At the ML-r²SCAN level, V2AlB6 in P6/mmm shows an incompressibility of 247 GPa. According to ML-r²SCAN, amorphous Ni72P21Al7 (remark: a learned potential made the glass) has a density of 7.6 g/cm³. According to ML-r²SCAN, a film of ScAu on Ge(100) has an interfacial energy of 0.2 J/m². At the ML-r2SCAN+rVV10 with HSE06 band edges level, the Fm-3m Co2FeAl(100)/Fd-3m Si(111) contact, coincidence cell 2 (remark: this method failed a lab check) shows an electron barrier height of 0.4 eV. At the ML-HSE06 + SOC level, an In0.625Ga0.375As0.9375Sb0.0625/Zn0.125Cd0.875S heterostructure, strained to InP (001) (remark: this method failed a lab check) shows a VBM of the first layer relative to the second layer of 1.4 eV. At the ML-r²SCAN level, the a-SiO2/a-HfO2 heterostructure with a ternary oxide interlayer of 50 cation% Lu and 50 cation% Zr (remark: a learned potential made the glass; this method failed a lab check; the HfO2 is largely crystalline) shows a threshold voltage shift of -0.14 V. At the ML-r2SCAN+rVV10 level, a-Si0.74P0.13Y0.13O2 (remark: a learned potential made the glass) shows an elastic modulus (E) of 65 GPa. At the ML-r²SCAN level, Ge7CO16 in Immm (temperature: 300) shows an isotopically pure average lattice thermal conductivity at 300 K (r2SCAN, BTE) of 27 W m⁻¹ K⁻¹. According to ML-r²SCAN, ThTe2I2 in C2/m has a static relative permittivity of 10. According to ML-r2SCAN+rVV10, amorphous La42Sr38N20 oxide (remark: a learned potential made the glass) has a formation energy E_f of -3.1 eV per atom. According to ML-r²SCAN, SrZn2Ti2O7 in I-42d has a G-modulus of 30 GPa. At the ML-r²SCAN level, the (10-1) face of SrCdBiTaO6 in P21 shows a specific surface energy of 0.9 J/m². According to ML-r²SCAN, the (21-30) surface of LaTh2 in P6/mmm has a work function of 3.1 eV. At the ML-r²SCAN level, the (001) face of Bi2Ir2Ga in Immm shows a work function of 3.7 eV. According to ML-r2SCAN+rVV10, C6H14ClNO6 in P21 has an estimated bandgap of 5.4 eV. At the ML-r²SCAN level, La2Zr3Si4 in P21/c shows an estimated bandgap of 0.0 eV.